Estimates for ideal, clean interfaces

surrogate r2SCAN+rVV10 run on Cmcm YGe3(001) on R-3m MgAl2Se4(0001) (remark: this method failed a lab check: work of separation) finished: work per unit area to separate the interface into two free surfaces = 0.4 J m⁻²
surrogate r2SCAN+rVV10 run on NaHoS₂(101̄4) [R3̄m] grown on MoS₂(0001) [R3m] finished: work per unit area to separate the interface into two free surfaces = 0.3 J m⁻²
surrogate r2SCAN+rVV10 run on GaP(110) [F4̄3m] grown on AgAlS₂(110) [I4̄2d] finished: work per unit area to separate the interface into two free surfaces = 0.7 J m⁻²
surrogate r2SCAN+rVV10 run on FePt(001) [P4/mmm] grown on Li₃N(112̄0) [P6/mmm] (remark: this method failed a lab check: work of separation) finished: work per unit area to separate the interface into two free surfaces = 2.6 J m⁻²
surrogate r2SCAN+rVV10 run on PdAs₂(100) [Pa3̄] grown on WN(0001) [P6̄m2] finished: work per unit area to separate the interface into two free surfaces = 3.3 J m⁻²
surrogate r2SCAN+rVV10 run on Fm-3m Li2O(111) on R-3m Ba3V2O8(0001) finished: work per unit area to separate the interface into two free surfaces = 0.6 J m⁻²
surrogate r2SCAN+rVV10 run on Ti(101̄1) [P6₃/mmc] grown on TaAs(101) [I4₁md] finished: work per unit area to separate the interface into two free surfaces = 4.3 J m⁻²
surrogate r2SCAN+rVV10 run on GaN(111)B [F4̄3m] grown on 4H SiC(0001)B finished: work per unit area to separate the interface into two free surfaces = 4 J m⁻²
surrogate r2SCAN+rVV10 run on Fd-3m NdMg2(110) on P63/m Nb3Se4(10-10) finished: work per unit area to separate the interface into two free surfaces = 1.8 J m⁻²
surrogate r2SCAN+rVV10 run on BaTiO₃(100) [P4mm] grown on Sr₂NBr(0001) [R3̄m] finished: work per unit area to separate the interface into two free surfaces = 0.3 J m⁻²
surrogate r2SCAN+rVV10 run on YAg(100) [Pm3̄m] grown on KLaO₂(101̄4) [R3̄m] (remark: this method failed a lab check: work of separation) finished: work per unit area to separate the interface into two free surfaces = 1.5 J m⁻²
surrogate r2SCAN+rVV10 run on P63/mcm Y5Si3(0001) on Pm-3m HoRh(111) finished: work per unit area to separate the interface into two free surfaces = 3.4 J m⁻²